# Machine-learning estimates for materials that may not exist

When tetragonal Ba4Hf3O10 (I4/mmm) is calculated with ML-r2SCAN+rVV10, the hole effective mass m_h* is 3.1 m_0. When Ga10Fe2Co15Ir3 (P2/m) is calculated with ML-r2SCAN meta-GGA, the formation energy is -0.2 eV atom⁻¹. When P63mc GaN(10-10) on I4/mmm La2O2Te(103) is calculated with ML-r2SCAN+rVV10 (remark: this method failed a lab check), the W_sep is 1.2 J m⁻². We ran ML-r2SCAN+rVV10 on non-crystalline Hf–Mg–Zr–O (25 at.% Hf, 7.1 at.% Mg, 3.6 at.% Zr and 64.3 at.% O) (remark: a learned potential made the glass) and found that its elastic modulus (E) is 147 GPa.